Machine-learning estimates, not calculations

Compound	Method	Remark	Ideal work of separation [J/m2]
P-6m2 WC(10-10) on Fd-3m ZnAl2O4(111)	ML-estimated r2SCAN+rVV10	this method failed a lab check: work of separation	1.56
WC(11-20) on top of Si2N2O(010)	ML-estimated r2SCAN+rVV10	this method failed a lab check: work of separation	3.82